Rough figures, taken from calculations and perturbed at random

baddeleyite-type HfO2, La_Hf-Sr_Hf complex by approximate HSE06 (remark: the host may rearrange around La_Hf–Sr_Hf(0); the host may rearrange around Sr_Hf(0)) → neutral complex dissociation energy 0.74 eV
θ-Al2O3 [C2/m], nearest-neighbor pair of an O vacancy and a vacancy on the Al site by approximate HSE06 → reaction energy gain for v_Al(0) + v_O(+2) → v_Al–v_O(+2) 2.15 eV
monoclinic ZrO2 [P21/c], 1NN complex of La substituting for Zr with interstitial H by approximate HSE06 → binding energy at E_F = the conduction band's bottom 0.39 eV